{"compound": "Rh4Cu3SrO12", "space_group": "No. 204", "method": "ML-DFT-HSE06", "predicted electronic band gap [eV]": 0.00}
{"compound": "MgCdBr", "space_group": "No. 11", "method": "ML-DFT-HSE06", "predicted electronic band gap [eV]": 0.00}